Estimated by a model fitted to DFT

{"formula": "monoclinic ZrO2", "sg": "P21/c", "case": "Zn at a site normally held by Zr and a single O interstitial on neighbouring sites", "xc": "estimated HSE06", "binding energy for Zn_Zr(0) + O_i(+2) → Zn_Zr–O_i(+2) [eV]": 1.27}
{"formula": "θ-Al2O3", "sg": "C2/m", "case": "nearest-neighbor pair of a Mo_Al substitution and fluorine at an oxygen site", "xc": "ML-predicted HSE06", "binding energy with pair and constituents neutral [eV]": 1.82}
{"formula": "germanium", "case": "zinc replacing a germanium atom paired with an O_i interstitial", "xc": "ML-HSE06", "complex binding energy, Zn_Ge(-2) + O_i(0) + 2 h⁺ → Zn_Ge–O_i(0) [eV]": 0.21}
{"formula": "bulk 2H-MoS2", "case": "one C atom in an interstitial position directly beside In at a site normally held by Mo", "xc": "ML-HSE06", "binding energy with the Fermi level at the conduction band's bottom [eV]": 0.6}
{"formula": "HfO2", "sg": "Pca21", "case": "Al-on-Hf substitution immediately neighbouring As on the Hf sublattice", "xc": "estimated HSE06", "binding energy (positive if they attract) (between neutral defects) [eV]": 3.18}
{"formula": "4H-SiC", "sg": "P63mc", "case": "P_C substitution next to a Ni_i interstitial", "xc": "ML-HSE06", "binding energy with pair and constituents neutral [eV]": 0.84}
{"formula": "ceria (CeO2)", "sg": "Fm-3m", "case": "Sr on the Ce sublattice with B substituting for Ce as its nearest neighbour", "xc": "ML-estimated HSE06", "binding energy of the complex formed via B_Ce(+1) + Sr_Ce(0) → B_Ce–Sr_Ce(+1) [eV]": 1.4}
{"formula": "bixbyite In2O3", "case": "Ni_In with a neighbouring V_In with charge -3", "xc": "ML-estimated HSE06", "kinetic barrier to long-range diffusion [eV]": 1.88}
{"formula": "wurtzite ZnO", "case": "As in place of one Zn atom paired with Te replacing an O atom", "xc": "ML-HSE06", "binding energy for E_F pinned at the conduction band's bottom [eV]": 0.53}
{"formula": "zinc-blende ZnS", "case": "complex of the N_S substitutional defect and the Zn monovacancy at nearest-neighbour separation", "xc": "surrogate HSE06", "binding energy (positive if they attract) (N_S(0) + v_Zn(+1) → N_S–v_Zn(+1)) [eV]": 1.4}
{"formula": "argutite (GeO2)", "case": "Zn-on-Ge substitution directly beside a single Ge vacancy", "xc": "ML-predicted HSE06", "remark": "shallow levels aren't counted", "-4/-5 level relative to the VBM [eV]": 2.58}
{"formula": "cubic Y2O3", "sg": "Ia-3", "case": "In at a site normally held by Y and one Li atom in place of a host Y atom side by side", "xc": "estimated HSE06", "binding energy of the neutral pair [eV]": 0.46}
{"formula": "β-Ga2O3", "case": "Mn on Ga's site next to a vacancy of O", "xc": "ML-predicted HSE06", "complex binding energy, Mn_Ga(-1) + v_O(+2) → Mn_Ga–v_O(+1) [eV]": 1.19}
{"formula": "rock-salt MgO", "case": "Fe on Mg's site next to interstitial H", "xc": "ML-predicted HSE06", "binding energy (positive if they attract) (Fe_Mg(0) + H_i(-1) → Fe_Mg–H_i(-1)) [eV]": 1.01}
{"formula": "wurtzite GaN", "sg": "P63mc", "case": "complex of Cl in place of one N atom and a missing Ga atom", "xc": "ML-estimated HSE06", "remark": "shallow levels aren't counted", "transition level above valence band (0/-1) [eV]": 1.56}
{"formula": "β-Si3N4", "case": "P_Si-Li_i complex", "xc": "ML-estimated HSE06", "binding energy for P_Si(-1) + Li_i(-1) → P_Si–Li_i(-2) [eV]": 2.45}
{"formula": "TiO2", "sg": "P42/mnm", "case": "Be_Ti–V_Ti complex [-6], rutile", "xc": "ML-estimated r2SCAN", "diffusion barrier [eV]": 1.48}
{"formula": "wurtzite AlN", "case": "Ca-on-Al substitution as a nearest neighbour of an extra C atom between lattice sites", "xc": "ML-predicted HSE06", "remark": "shallow levels aren't counted", "+1/0 transition level relative to the CBM (downward) [eV]": 3.38}
{"formula": "HfSiO4", "case": "interstitial C atoms carrying total charge +2, zircon-type", "xc": "ML-estimated r2SCAN", "diffusion barrier [eV]": 1.6}
{"formula": "Si-I", "case": "nearest-neighbor pair of a Cu_i interstitial and selenium at a silicon site", "xc": "surrogate HSE06", "remark": "shallow levels aren't counted", "ε(+2/+1) referenced to the valence band edge [eV]": 0.11}
{"formula": "diamond", "case": "Co_C + V_C complex in the -1 charge state", "xc": "surrogate r2SCAN", "migration enthalpy [eV]": 7.59}
{"formula": "SnO2", "case": "Cu on the Sn site paired with a Sn vacancy with charge -6, rutile", "xc": "ML-estimated HSE06", "migration barrier [eV]": 1.86}
{"formula": "rhombohedral LaAlO3", "sg": "R-3c", "case": "one Cl atom in place of a host O atom and Ge on the La sublattice on neighbouring sites", "xc": "estimated HSE06", "defect-pair binding energy for Cl_O(+1) + Ge_La(+1) → Cl_O–Ge_La(+2) [eV]": 0.64}
{"formula": "bixbyite Sc2O3", "case": "Cd on Sc's site next to Ta on Sc's site", "xc": "surrogate HSE06", "binding energy at E_F = the conduction band's bottom [eV]": -0.22}
{"formula": "α-quartz SiO2", "sg": "P3221", "case": "F-on-O substitution in the first coordination shell of Y substituting for Si", "xc": "ML-HSE06", "binding energy (positive if they attract) (F_O(+1) + Y_Si(+1) → F_O–Y_Si(+2)) [eV]": 1.1}
{"formula": "zinc-blende GaAs", "case": "P substituting Ga and migrating via a Ga vacancy in charge state -1", "xc": "estimated r2SCAN", "activation energy for migration [eV]": 2.69}
{"formula": "litharge-type SnO", "case": "Si_int [0]", "xc": "estimated r2SCAN", "kinetic barrier to long-range diffusion [eV]": 0.91}
{"formula": "TiN", "sg": "Fm-3m", "case": "Sc migration by the vacancy mechanism, rock-salt, on Ti's site, paired with a vacancy of Ti", "xc": "ML-r2SCAN", "long-range migration barrier [eV]": 3.99}
{"formula": "tetragonal SrTiO3", "case": "Mn substituting for Sr paired with a Mn atom occupying a Ti site", "xc": "ML-estimated HSE06", "energy gain upon Mn_Sr(-1) + Mn_Ti(-2) → Mn_Sr–Mn_Ti(-3) [eV]": 0.04}
{"formula": "hexagonal La2O3", "case": "N-on-O substitution in the first coordination shell of N on the O sublattice", "xc": "surrogate HSE06", "complex binding energy for total charge +2 [eV]": 2.2}
{"formula": "zinc-blende AlAs", "case": "F on the As site paired with a As vacancy, q = -1", "xc": "ML-estimated r2SCAN", "migration barrier [eV]": 2.61}